Values estimated by a neural network for real and hypothetical materials

compound  space group  method  estimated VBM–CBM gap [eV]
La2CuGaS5  Cmc21  ML-HSE06  1.60
Rb2BeSnTe4  C2/c  ML-HSE06  1.21
Ni5Zn2O7  R-3m  ML-HSE06  3.70
La5RhSe4  I4/mmm  ML-HSE06  0.00
Mg7ScBe28Zn7N29  Cc  ML-evGW0  4.68
C9H14Br4O3  Pc  ML-HSE06  5.18
Sr3Si5  Fdd2  ML-HSE06  0.20
K2LiBi  P63/mmc  ML-HSE06  0.66
BaCo4Sb2O12  I4/m  ML-HSE06  3.87
TaON  P21/c  ML-DD-r2SCANH with spin-orbit coupling  3.11
Cs2CrO4  Pnma  ML-DD-r2SCANH with spin-orbit coupling  6.68
Ba4BeZnSb2P2  P-1  ML-HSE06  0.89
Ba9Zn8Cu2P14Ir6  P2/m  ML-HSE06  0.00
MnNb2CuGe2O9  P1  ML-HSE06  1.91
HgBe3O4  I-4m2  ML-HSE06  2.51
Rb3La3NpS8  R-3m  ML-HSE06  2.83
Rb16CeZr7Cl48  P1  an ML model of an optimally tuned hybrid with spin-orbit coupling  4.53
Ag2Mg2AlV3O12  Cc  ML-HSE06  3.71
AgZn6Al17O32  P-42m  ML-HSE06  3.96
PbSe2  Pa-3  ML-HSE06 with spin-orbit coupling  0.73
Bi4Sb2S3  P-3m1  ML-HSE06+D3  0.15
MoFe3As4  P-3m1  ML-HSE06  0.00
Sr2Y5GePtCN4  I4/mmm  ML-HSE06  0.00
HfBr  R-3m  ML-HSE06  0.00